Predictions of a model fitted to DFT for real and hypothetical materials:

| compound | space group | case | method | surface formation energy [J/m²] |
|---|---|---|---|---|
| YGa14Fe5Ir21 | Immm | (101) surface | ML-DFT (r2SCAN) | 1.89 |